These calculated values have been blurred a little, so none is exact.

For migration of the Sn_Zr–V_Zr pair in monoclinic ZrO2 (q=-4), we find the approximate r²SCAN migration barrier (along [0 0 1]) to be 2.24 eV.
According to approximate PBE0, the transition level above valence band (0/-1) for a Si–Mg defect pair (Si_B–Mg_B) in h-BN (remark: the host may rearrange around Mg_B–Si_B(-1)) equals 4.81 eV.
The value we adopt for the approximate r²SCAN unrelaxed work of separation of a film of largely disordered TiZr on a-HfO2, interfacial oxygen 7 nm⁻² (remark: a learned potential made the glass) is about 3.8 J/m².
The approximate r²SCAN+rVV10 with HSE06 band edges data give the valence offset (film less substrate) for R-3m RbDyO2(10-14)/I-42d SiO2(110) (remark: 4f levels left out) as about 4.10 eV.
In approximate r²SCAN+rVV10, the work of separation associated with Fdd2 PdF4(100) covered by 4H SiC(11-20) is about 4.66 J/m².
The approximate r²SCAN segregation energy per defect for the S-doped Ru (10-15) GB (substitutional, loose site) is about -1.38 eV.
Method: approximate HSE; property: binding energy (positive if they attract) (H_i(+1) + N_i(+2) → H_i–N_i(+3)); structure: a N–H defect pair (N_i–H_i) in monoclinic HfO2 (#14) (remark: H_i–N_i can rearrange into a lower defect; N_i can rearrange into a lower defect); value: about 0.34 eV.
The approximate HSE number for the shift of the band offsets (Ge less Si0.25Ge0.75) of the Ge/Si0.25Ge0.75(001) heterojunction with an interfacial Ge or Si atom replaced by C (sheet concentration of 1.59×10¹⁴ atoms/cm²) (remark: the alloy is an ordered stand-in) is about -0.02 eV.
